# ML estimates for real and hypothetical materials

When Al3Sc(111) on an YTaO4(010) substrate is calculated with ML-r2SCAN+rVV10 (remark: this method failed a lab check), the Young–Dupré contact angle is 118 degrees.

We ran ML-r2SCAN+rVV10 on Ir(001) on a Sb2O3(100) substrate (remark: this method failed a lab check) and found that its Young–Dupré contact angle is 132 degrees.

We ran ML-r2SCAN+rVV10 on Rh(111) on MoSi2(110) (molybdenum disilicide structure) (remark: this method failed a lab check) and found that its Young–Dupré contact angle is 25 degrees.

We ran ML-r2SCAN+rVV10 on Pd(001) on a Sr-terminated SrHfO3(101) substrate (remark: this method failed a lab check) and found that its Young–Dupré contact angle is 112 degrees.

When Pt(001) on a MgO(001) substrate is calculated with ML-r2SCAN+rVV10 (remark: this method failed a lab check), the Young–Dupré contact angle is 124 degrees.

We ran ML-r2SCAN+rVV10 on Re(0001) on a CoO-terminated PtCoO2(01−11) substrate (remark: this method failed a lab check) and found that its Young–Dupré contact angle is 89 degrees.

When Ir(111) on an OsO2(110) substrate is calculated with ML-r2SCAN+rVV10 (remark: this method failed a lab check), the Young–Dupré contact angle is 104 degrees.

We ran ML-r2SCAN+rVV10 on Re(0001) on B-ended ScB2(11−21) (aluminium diboride structure) (remark: this method failed a lab check) and found that its Young–Dupré contact angle is 54 degrees.

We ran ML-r2SCAN+rVV10 on W(110) on a NaCl(110) substrate (remark: this method failed a lab check) and found that its Young–Dupré contact angle is 147 degrees.

We ran ML-r2SCAN+rVV10 on Ir(111) on Li3PO4(010) (lithiophosphate structure) (remark: this method failed a lab check) and found that its Young–Dupré contact angle is 138 degrees.

We ran ML-r2SCAN+rVV10 on Cu3Au(111) on a MoN(10−11) substrate (remark: this method failed a lab check) and found that its Young–Dupré contact angle is 47 degrees.

We ran ML-r2SCAN+rVV10 on Au(001) on a LiF(001) substrate (remark: this method failed a lab check) and found that its Young–Dupré contact angle is 135 degrees.

We ran ML-r2SCAN+rVV10 on CuPd(110) on NbB(111) (CrB structure) (remark: this method failed a lab check) and found that its Young–Dupré contact angle is 6 degrees.

We ran ML-r2SCAN+rVV10 on Bi(0001) on a HfC(001) substrate (remark: this method failed a lab check) and found that its Young–Dupré contact angle is 0 degrees.

We ran ML-r2SCAN+rVV10 on CoAl(110) on a Nb2O5(100) substrate (remark: this method failed a lab check) and found that its Young–Dupré contact angle is 120 degrees.

We ran ML-r2SCAN+rVV10 on Ir(111) on a Sc2O3(110) substrate (remark: this method failed a lab check) and found that its Young–Dupré contact angle is 119 degrees.

When Sb(0001) on a rutile-structured TiO2(110) substrate is calculated with ML-r2SCAN+rVV10 (remark: this method failed a lab check), the Young–Dupré contact angle is 54 degrees.

When Os(0001) on a V2C(111) substrate is calculated with ML-r2SCAN+rVV10 (remark: this method failed a lab check), the Young–Dupré contact angle is 77 degrees.

We ran ML-r2SCAN+rVV10 on Os(0001) on a MoSi2(110) substrate (remark: this method failed a lab check) and found that its Young–Dupré contact angle is 65 degrees.

We ran ML-r2SCAN+rVV10 on Rh(111) on a ZrSi(210) substrate (remark: this method failed a lab check) and found that its Young–Dupré contact angle is 43 degrees.

When Au(001) on V-ended VB2(0001) (aluminium diboride structure) is calculated with ML-r2SCAN+rVV10 (remark: this method failed a lab check), the Young–Dupré contact angle is 0 degrees.

We ran ML-r2SCAN+rVV10 on Ti(0001) on a NaCl(110) substrate (remark: this method failed a lab check) and found that its Young–Dupré contact angle is 128 degrees.

When Ti(0001) on a Nb2O5(111) substrate is calculated with ML-r2SCAN+rVV10 (remark: this method failed a lab check), the Young–Dupré contact angle is 53 degrees.

When Rh(001) on a ZnO(10−10) substrate is calculated with ML-r2SCAN+rVV10 (remark: this method failed a lab check), the Young–Dupré contact angle is 108 degrees.